Estimates, from a fitted model

For each compound: ML-estimated direct gap [electron-volts]; ML-estimated bulk modulus [GPa]
Bi4PbS7 (bismuth lead sulfide): 1.2 42
Na3TaO4 (sodium tantalum oxide) (C2/c, no. 15): 5.3 76
Ga1.94Fe0.06O3 (gallium iron oxide): 4.4 190
Mg4P6ON12: 6.0 150
DySrSbSe3: 1.7 45
GdN0.99P0.01: 1.2 170
Li9Y7H30 (lithium yttrium hydride): 3.3 50
MoN2: 1.8 330
YbInSe3 (ytterbium indium selenide): 1.3 45
NbLi3Te4 (niobium lithium telluride): 2.1 9
NbBiPb2S6 (R-3): 1.3 43
Ba3Nb2S8 (barium niobium sulfide): 1.9 41
K0.0368Si0.0092Ge0.945Sn0.009: 0.76 61
K6Ta1.82Nb2.18S25 (potassium tantalum niobium sulfide): 2.3 20
MgSb2S4: 2.0 28
Ga2K2Se3O: 3.2 30
SrYCuSe3 (strontium yttrium copper selenide) (Pnma, no. 62): 2.2 52
Rb2Eu3In3Cl2O15: 2.6 67
CsYS2 (cesium yttrium sulfide): 4.0 46
GeS0.22Se0.78 (Pnma, no. 62): 1.3 38
Eu2O9Tb4: 3.0 140
ErCuHgSe3 (erbium copper mercury selenide): 1.4 53
RbSrSmSe3 (rubidium strontium samarium selenide): 3.2 35
Ga4SiC4: 2.6 150